Surrogate-model predictions

At the estimated r²SCAN level, Ti interstitial migration in silicon carbide (SiC) in F4̄3m (3C, q=+3) shows a migration barrier of 2.59 eV.